Surrogate-model predictions

| Crystal | Symmetry | Case | Theory | Remark | Result |
|---|---|---|---|---|---|
| platinum | - | gold–vacancy pair moving on the platinum sublattice | ML-predicted r2SCAN meta-GGA | - | migration barrier 1.4 eV |
| gallium nitride | - | Coᵢ–Li_Ga complex | estimated HSE06 hybrid DFT | shallow levels aren't counted | ε(+1/+2) − Ev 0.24 eV |
| silicon | - | P_Si–Be_Si complex | ML-estimated HSE06 hybrid DFT | - | binding energy of the complex (neutral pair from neutral constituents, energy released on pairing) 2.27 eV |
| monoclinic hafnium oxide | - | F_O–Ag_Hf complex | ML-HSE06 hybrid DFT | - | binding energy of the complex (Ag_Hf[-2] + F_O[+1] ⇌ (Ag_Hf–F_O)[-1], energy released on pairing) 1.14 eV |
| HZO | Pc, monoclinic | Naᵢ–Ti_Hf complex, ordered alloy structure | ML-estimated HSE06 hybrid DFT | shallow levels aren't counted | ε(-1/0) − Ev 4.83 eV |
| corundum (alumina) | - | V_Al–As_O complex | estimated HSE06 hybrid DFT | shallow levels aren't counted | ε(-4/-3) − Ev 5.19 eV |
| 3C-silicon carbide | F-43m, cubic | Cl_C–C_Si complex | estimated HSE06 hybrid DFT | shallow levels aren't counted | Ec − ε(0/+1) 0.04 eV |
| aluminum nitride | - | Coᵢ–O_N complex | ML-predicted HSE06 hybrid DFT | shallow levels aren't counted | ε(-2/-1) − Ev 5.55 eV |
| monoclinic zirconia | - | W_Zr–Al_Zr complex | surrogate HSE06 hybrid DFT | - | binding energy of the complex (Fermi energy at mid-gap, energy released on pairing) 0.74 eV |
| zinc selenide | - | Lu_Zn–Cl_Se complex | ML-predicted HSE06 hybrid DFT | shallow levels aren't counted | ε(0/+2) − Ev 2.19 eV |
| cuprous oxide | Pn-3m, cubic | Clᵢ–Y_Cu complex | surrogate HSE06 hybrid DFT | - | binding energy of the complex (Y_Cu[+2] + Clᵢ[-1] ⇌ (Y_Cu–Clᵢ)[+1], energy released on pairing) 0.91 eV |
| hexagonal lanthanum oxide | P-3m1, trigonal | S_O–Fe_La complex | estimated HSE06 hybrid DFT | shallow levels aren't counted | ε(+6/+8) − Ev 0.37 eV |